Surrogate-model predictions

ML-r2SCAN+rVV10 run on sodium nitrate (0001) [R3̄c]/silica(101) [P4₁2₁2] stack finished: work of separation = 1.8 J/m²